Surrogate-model predictions

formula, theory, remark, work of separation [J/m²]
film of Ti3AlN(110) on MoP(10-11), ML-predicted r2SCAN+rVV10, -, 4.9
film of MoP(0001) on rhombohedral Ga2O3(01-12), ML-predicted r2SCAN+rVV10, this method failed a lab check: work of separation, 2.9
film of KMgH3(110) on Ba3MgNb2O9(11-20), ML-predicted r2SCAN+rVV10, -, 1.5
Al(111) on LiYF4(101) (scheelite structure), ML-predicted r2SCAN+rVV10, this method failed a lab check: a work of adhesion's change between two substrates, 0.4
P4/mmm Ba2Nb5O9(001) on P4/nmm SnO(001), ML-predicted r2SCAN+rVV10, this method failed a lab check: work of separation, 0.7
film of K(100) on MnIr(112), ML-predicted r2SCAN+rVV10, -, 1.4
film of LuMg(110) on NiSb2(010), ML-predicted r2SCAN+rVV10, -, 2.5
film of CuS(0001) on Ir2Si(001), ML-predicted r2SCAN+rVV10, -, 2.2
P6/mmm ZrB2(11-20) on Cmcm ScSi(010), ML-predicted r2SCAN+rVV10, -, 3
film of Mo(110) on Mg-terminated KMgF3(001) (cubic perovskite structure), ML-predicted r2SCAN+rVV10, this method failed a lab check: a work of adhesion's change between two substrates, 0.6
film of monoclinic MoO2(010) on Cd(0001), ML-predicted r2SCAN+rVV10, -, 0.7
film of V2AlC(10-10) on Ba2ZnBi2(110), ML-predicted r2SCAN+rVV10, this method failed a lab check: work of separation, 0.9
P63/mmc Nd(0001) on P63/mcm Ti5Si3(0001), ML-predicted r2SCAN+rVV10, -, 2.8
film of Os(0001) on SrF2(111) (fluorite structure), ML-predicted r2SCAN+rVV10, this method failed a lab check: a work of adhesion's change between two substrates, 0.6
film of Ir2Si(001) on Ca3AsN(100), ML-predicted r2SCAN+rVV10, this method failed a lab check: work of separation, 2
film of Ti(0001) on Rh2P(111), ML-predicted r2SCAN+rVV10, -, 4.5
film of ZrPtGe(100) on FeAs2(010), ML-predicted r2SCAN+rVV10, this method failed a lab check: work of separation, 3.1
film of GaSb(100) on PtO2(110), ML-predicted r2SCAN+rVV10, -, 2.1
Fm-3m ThO2(110) on R-3m Ba3As2O8(01-12), ML-predicted r2SCAN+rVV10, -, 1.3
film of Al(110) on NaBr(100), ML-predicted r2SCAN+rVV10, this method failed a lab check: work of separation, 0.3
film of AuSn4(010) on TeO2(101), ML-predicted r2SCAN+rVV10, this method failed a lab check: work of separation, 0.4
R-3m LiPb(01-12) on R-3c AlF3(01-12), ML-predicted r2SCAN+rVV10, this method failed a lab check: work of separation, 0.7
Pm-3m ScAl3(100) on Fm-3m Co(111), ML-predicted r2SCAN+rVV10, -, 3.8
film of Cu2ZnSiTe4(103) on AlN(0001)A, ML-predicted r2SCAN+rVV10, -, 1.1